These calculated values have been blurred a little, so none is exact

At the approximate HSE06 level, an extra, interstitial H atom beside C in place of one O atom in Hf0.5Zr0.5O2 in hafnia's polar orthorhombic form, with Hf and Zr in alternate (001) planes shows a defect-pair binding energy for C_O(+2) + H_i(+1) → C_O–H_i(+3) of 0.75 eV.
At the approximate HSE06 level, a complex of Si at an Al site and a N interstitial in w-AlN shows a neutral binding energy of 3.94 eV.
According to approximate HSE06, Hf_i, q = +2 in CaF2 (Fm-3m) (fluorite-type, unpaired electrons: 2) has an energy barrier for diffusion (excluding formation) (in all three dimensions) of 2.22 eV.
At the approximate r2SCAN level, migration of interstitial copper in ZrO2 (P21/c) (monoclinic, charge +2, unpaired electrons: 1) shows a long-range migration barrier (in all three dimensions) of 3.48 eV.
At the approximate HSE06 level, a complex of As substituting for Si and O on the C site in 4H-SiC shows a +3/+2 level, VBM-referenced of -0.25 eV.
According to approximate HSE06, a single Si atom replacing Ga and a single Cl atom replacing O on neighbouring sites in beta-Ga2O3 has an equilibrium binding energy at the host's own trapped hole's level of -1.44 eV.
According to approximate HSE06, the C_O-Zn_Al pair in α-Al2O3 (R-3c) (remark: C_O–Zn_Al(-3) has rearranged away from the named sites) has a binding energy of the pair in charge state -3 of -0.56 eV.
According to approximate HSE06, a nearest-neighbor pair of a vacant P site and Be on the In site in ZB InP has a binding energy associated with Be_In(-1) + v_P(+1) → Be_In–v_P(0) of 0.62 eV.
According to approximate HSE06, the nearest-neighbour pair of a single Mg atom replacing Hf and C occupying one O site in monoclinic HfO2 (P21/c) has a +2/+1 thermodynamic level (from VBM) of 3.29 eV.
According to approximate HSE06, the C_O-C_O complex in α-quartz SiO2 has a binding energy of the neutral pair of 4.24 eV.
According to approximate r2SCAN, H migration by the interstitial mechanism in SnO2 (P42/mnm) (rutile, charge +1) has a diffusion barrier (along [0 0 1]) of 1.24 eV.
According to approximate HSE06, Li at a site normally held by Zn directly beside a single Sn atom replacing Ga in crystalline InGaZnO4, with Ga and Zn ordered in rows has a binding energy for E_F pinned at the conduction band's bottom of 0.84 eV.